compound & space group & functional & V/N [Å3/atom] \\
\hline
Sr3MoO6 & P1 & ML-r²SCAN & 14.9 \\